1. mercury gold sulfide Hg₂Au₄S₃ (space group #59): ML-r²SCAN incompressibility 30.9 GPa
2. Ca₅Ni₂Pt₃Pb₅ intermetallic (space group #44), V(Pb)⁰ defect, lead-rich environment: ML-r²SCAN ΔEf 1.88 eV
3. interface of AlAsSb (43.75% Sb) with InAsP (62.5% P) on a (001) GaSb substrate: ML-HSE06 + SOC (remark: this method failed a lab check) barrier height for electrons going from AlAs₀.₅₆₂₅Sb₀.₄₃₇₅ to InAs₀.₃₇₅P₀.₆₂₅ -0.73 eV
4. Co2FePt (space group Fm-3m): ML-r²SCAN average linear thermal expansion coefficient at room temperature 10.5 10⁻⁶/K
5. rhombohedral Ba₃P₂O₈ (0001)/monoclinic Ga₄GeO₈ (201̄) interface: ML-r2SCAN+rVV10 with HSE06 band edges barrier height for holes going from Ba₃P₂O₈ to Ga₄GeO₈ 3.60 eV
6. K2Rb2ZnAs2 (space group R-3m), (10-11) surface: ML-r2SCAN+rVV10 VBM depth below vacuum 2.19 eV
7. Pd₃Sn/6H-SiC (0001) metal-semiconductor junction: ML-r²SCAN γ_int 1.04 J m-2
8. NbIr₂ intermetallic (space group #141), (116) slab: ML-r²SCAN energy of fluorine adsorption with the regularized-restored SCAN (r²SCAN) functional -1.58 eV